Estimates, from a fitted model

Each compound, then its ML-estimated atomic volume Ω [Å³]
ScP4Al6 is 18.34
K3H5Ni is 16.67
PIr3.5Pd1.5 is 14.12
PrCoW2O8 is 12.45
BaMnCS3 is 23.6
VPS is 14.47
AgNa2BiS3 is 23.0
Ca6IrO12 is 13.16
Ag3GdP2O8 [P21/c] is 12.98
RbInBr4 is 36.9
H2C5Br2O3 is 14.35
Rb2PdP4O12 is 15.48
K3GaBi2 is 38.0
NiSN2C6Cl2O4 is 18.08
Cs3(Li4Se3)2 is 24.5
CBr4O7 is 17.28